Surrogate-model predictions

{"compound": "HfIr3 (111) grown on NaBiO3 (0001)", "method": "ML-predicted r2SCAN+rVV10", "remark": "this method failed a lab check: work of separation", "ideal work of separation [J m⁻²]": 3.82}
{"compound": "In (101) grown on Tm2O2S (01-11)", "method": "ML-predicted r2SCAN+rVV10", "remark": "this method failed a lab check: work of separation", "ideal work of separation [J m⁻²]": 0.78}
{"compound": "Pm-3m NiAl(110) on Pnma LaFeO3(100)", "method": "ML-predicted r2SCAN+rVV10", "remark": "this method failed a lab check: work of separation", "ideal work of separation [J m⁻²]": 1.54}
{"compound": "Ba2Nb5O9 (001) grown on V8N (100)", "method": "ML-predicted r2SCAN+rVV10", "ideal work of separation [J m⁻²]": 2.7}
{"compound": "LaGa2 (0001) grown on BeSe (111)A", "method": "ML-predicted r2SCAN+rVV10", "remark": "this method failed a lab check: work of separation", "ideal work of separation [J m⁻²]": 1.78}
{"compound": "SrMg2Sb2 (10-11) grown on LiCoO2 (10-14)", "method": "ML-predicted r2SCAN+rVV10", "ideal work of separation [J m⁻²]": 0.83}
{"compound": "Ni (111) grown on Ba2ZnN2 (001)", "method": "ML-predicted r2SCAN+rVV10", "remark": "this method failed a lab check: work of separation", "ideal work of separation [J m⁻²]": 1.07}
{"compound": "TaB (001) grown on Zr2InN (0001)", "method": "ML-predicted r2SCAN+rVV10", "ideal work of separation [J m⁻²]": 4.23}
{"compound": "AlGaN2 (100) [wurtzite (11-20)] grown on MgSiN2 (010)", "method": "ML-predicted r2SCAN+rVV10", "ideal work of separation [J m⁻²]": 4.93}
{"compound": "AcH2 (111) grown on CuAu (101)", "method": "ML-predicted r2SCAN+rVV10", "ideal work of separation [J m⁻²]": 2.08}
{"compound": "P63/mmc Ti(0001) on P-3m1 CaMg2N2(0001)", "method": "ML-predicted r2SCAN+rVV10", "remark": "this method failed a lab check: work of separation", "ideal work of separation [J m⁻²]": 1.67}
{"compound": "Im-3m Fe(100) on P-62m TaN(11-20)", "method": "ML-predicted r2SCAN+rVV10", "ideal work of separation [J m⁻²]": 3.26}
{"compound": "CuInTe2 (001) grown on BaO (100)", "method": "ML-predicted r2SCAN+rVV10", "ideal work of separation [J m⁻²]": 0.45}
{"compound": "P-6m2 MoC(10-10) on P42/mnm TiO2(110)", "method": "ML-predicted r2SCAN+rVV10", "remark": "this method failed a lab check: work of separation", "ideal work of separation [J m⁻²]": 0.89}
{"compound": "Cs2PtCl6 (111) grown on V2O5 (001)", "method": "ML-predicted r2SCAN+rVV10", "ideal work of separation [J m⁻²]": 0.17}
{"compound": "Sc2O2S (0001) grown on SnF3 (111)", "method": "ML-predicted r2SCAN+rVV10", "ideal work of separation [J m⁻²]": 0.71}